# Properties predicted by machine learning

ML-DFT (r2SCAN) run on CoGa₂HfP₂Sn₂ (#1) finished: B0 = 88 GPa
ML-DFT (r2SCAN) run on Ca₉F₅Ge₅N₁₅Sr₆ (#15) finished: B0 = 92 GPa
ML-DFT (PBEsol) run on O₉RbY₃Zr₂ (#11) finished: B0 = 127 GPa
ML-r2SCAN+rVV10 run on Cu₃S₄Sb (#31) finished: B0 = 80 GPa
ML-DFT (r2SCAN) run on cesium calcium orthophosphate (CsCaPO₄) (#62) finished: B0 = 59 GPa
ML-DFT (r2SCAN) run on SbSeZr (#62) finished: B0 = 90 GPa
ML-DFT (r2SCAN) run on Au₄SSr (#216) finished: B0 = 89 GPa
ML-r2SCAN+rVV10 run on Cs₂Pt₇Se₁₆Ti (#6) finished: B0 = 30.9 GPa
ML-r2SCAN+U run on CrSi4O11 (P21) finished: B0 = 24.1 GPa
ML-DFT (r2SCAN) run on Co₄Mn₃Ni₄Ru (#164) finished: B0 = 187 GPa
ML-DFT (r2SCAN) run on AcZn₂ (#194) finished: B0 = 53 GPa
ML-DFT (r2SCAN) run on RbLi3TlGaO4 (Ibam) finished: B0 = 58 GPa
ML-r2SCAN+U run on In₃O₂₄Sb₃V₅Zn₆ (#2) finished: B0 = 135 GPa
ML-DFT (r2SCAN) run on Al₃NiSi₂Sr₃ (#189) finished: B0 = 57 GPa
ML-r2SCAN+rVV10 run on BC₄Hf₆N₃Ti₆ (#42) finished: B0 = 211 GPa
ML-r2SCAN+rVV10 run on Zr(CO3)2 (Pa-3) finished: B0 = 62 GPa